Learned estimates of DFT results for known or invented materials

NaLaMgH$_{6}$ (space group P3, no. 143) by ML-r2SCAN → estimated energy band gap 3.5 eV
RbCuMnSe$_{2}$ (space group I-4m2, no. 119) by ML-r2SCAN+rVV10 → estimated energy band gap 1.7 eV
Cs4 Na1 O12 Pu3 (space group #87) by ML-r2SCAN+U → estimated energy band gap 1.2 eV
LaMg$_{2}$AuIn (space group I4mm, no. 107) by ML-r2SCAN → estimated energy band gap 0.0 eV
NdBO$_{3}$ (space group P-1, no. 2) by ML-r2SCAN0 (remark: 4f levels left out) → estimated energy band gap 7.6 eV
Rb$_{3}$Cd$_{7}$ (space group Cmmm, no. 65) by ML-r2SCAN → estimated energy band gap 0.0 eV
MgMnPtO$_{6}$ (space group P-31c, no. 163) by ML-r2SCAN → estimated energy band gap 0.0 eV
MnInVS$_{4}$ (space group Cm, no. 8) by ML-r2SCAN → estimated energy band gap 0.1 eV
BaCaSb (space group F-43m, no. 216) by ML-r2SCAN+rVV10 → estimated energy band gap 0.0 eV
Y$_{6}$ZnCd$_{3}$Fe$_{2}$ (space group P2$_{1}$/m, no. 11) by ML-r2SCAN+rVV10 → estimated energy band gap 0.0 eV
Si$_{2}$B$_{7}$C$_{2}$P$_{7}$ (space group P3m1, no. 156) by ML-r2SCAN+rVV10 → estimated energy band gap 0.7 eV
CaNiGe$_{2}$N$_{4}$ (space group R3m, no. 160) by ML-r2SCAN → estimated energy band gap 0.2 eV